Estimated by a model fitted to DFT

crystal; symmetry; system; functional; migration barrier [eV]
fcc aluminum; -; oxygen–vacancy pair moving on the aluminum sublattice; ML-predicted r2SCAN; 0.78
rutile tin dioxide; -; Asᵢ diffusion, singly positive; surrogate r2SCAN; 0.89
ZnS; F-43m; Sn migration by the interstitial mechanism, zinc-blende, charge +4; ML-r2SCAN; 1.8
ZnTe; F-43m; Mn migration by the interstitial mechanism, zinc-blende, charge +3; estimated r2SCAN; 0.87
hexagonal boron nitride; -; Coᵢ diffusion, singly positive; estimated r2SCAN; 0.15
zinc-blende aluminum arsenide; -; Nᵢ diffusion, doubly positive; estimated r2SCAN; 1.64
SiC; P63mc; S migration by the vacancy mechanism, 4H, on C's site, paired with a vacancy of C, charge +2; ML-r2SCAN; 4.55
Al2O3; C2/m; Nb migration by the vacancy mechanism, θ-phase, on Al's site, paired with a vacancy of Al, charge -1; ML-estimated HSE06; 3
rhombohedral lanthanum aluminate; -; Auᵢ diffusion, doubly positive; surrogate r2SCAN; 1.82
α-quartz silica; -; Gaᵢ diffusion, triply positive; ML-estimated r2SCAN; 0.18
fluorite-type calcium fluoride; -; germanium–vacancy pair moving on the calcium sublattice, doubly negative; ML-predicted r2SCAN; 1.75
Ga2O3; C2/m; Cr migration by the interstitial mechanism, β-phase, charge +4; ML-predicted r2SCAN; 1.25
C; Fd-3m; Cr migration by the interstitial mechanism, diamond-cubic, charge +3; estimated r2SCAN; 2.05
zinc-blende cadmium telluride; -; rhenium–vacancy pair moving on the cadmium sublattice, net charge 0; ML-predicted HSE06; 1.84
wurtzite beryllium oxide; -; hafnium–vacancy pair moving on the beryllium sublattice, doubly negative; ML-r2SCAN; 2.52
bixbyite yttrium oxide; -; boron–vacancy pair moving on the yttrium sublattice, triply negative; ML-estimated r2SCAN; 2.37